Estimated by a model fitted to DFT

With ML-estimated r2SCAN+rVV10, we obtain for the NdZn(110)/tetragonal HfO₂(001) interface (remark: this method failed a lab check: work of separation) a separation work of 1.67 J/m^2.

With ML-estimated r2SCAN+rVV10, we obtain for Pm-3m Ti3InN(100) on Pbam PbZrO3(001) (remark: this method failed a lab check: work of separation) a separation work of 3.11 J/m^2.

Calculations on the RbHoSe₂(10-11)/monoclinic HfO₂(10-1) interface with ML-estimated r2SCAN+rVV10 yield a separation work of 0.9 J/m^2.

With ML-estimated r2SCAN+rVV10, we obtain for the MoP₂(010)/CuS(0001) interface a separation work of 1.18 J/m^2.

With ML-estimated r2SCAN+rVV10, we obtain for the LiPb(10-11)/ferroelectric orthorhombic ZrO₂(110) interface (remark: this method failed a lab check: work of separation) a separation work of 1.53 J/m^2.

With ML-estimated r2SCAN+rVV10, we obtain for the Fe₂B(101)/YH₂(111) interface a separation work of 2.67 J/m^2.

With ML-estimated r2SCAN+rVV10, we obtain for the Ni₃B(010)/Ni₃P(101) interface a separation work of 4.44 J/m^2.

With ML-estimated r2SCAN+rVV10, we obtain for the Mg₃Sb₂(10-11)/La₂Pd₂O₅(100) interface a separation work of 1.19 J/m^2.